Machine-learning estimates, not calculations

| Crystal | Theory | Remark | Ideal work of separation [J/m2] |
|---|---|---|---|
| Ba₂SnO₄(001) (I4/mmm) covered by LaBi(100) (Fm3̄m) | estimated r²SCAN+rVV10 | this method failed a lab check: work of separation | 0.58 |
| TaAs₂(101̄) (C2/m) covered by Ni₃Si(100) (Pm3̄m) | estimated r²SCAN+rVV10 | - | 3.25 |
| La₂GeI₂(0001) (R3̄m) covered by TbMg(100) (Pm3̄m) | estimated r²SCAN+rVV10 | this method failed a lab check: work of separation | 0.93 |
| In(101)/Pb-terminated PbTiO₃(100) interface | estimated r²SCAN+rVV10 | this method failed a lab check: a work of adhesion's change between two substrates | 0.49 |
| Li₂ZrF₆(101̄0) (P3̄1m) covered by HgCdO₂(111̄) (C2/m) | estimated r²SCAN+rVV10 | - | 0.64 |
| Fm-3m Al(100) on Pnma GeS(100) | estimated r²SCAN+rVV10 | this method failed a lab check: work of separation | 0.57 |
| BaZrO₃(110) (Pm3̄m) covered by In₄Se₃(010) (Pnnm) | estimated r²SCAN+rVV10 | - | 0.64 |
| CdF₂(111) (Fm3̄m) covered by Ni₂In₃(0001) (P3̄m1) | estimated r²SCAN+rVV10 | this method failed a lab check: work of separation | 0.79 |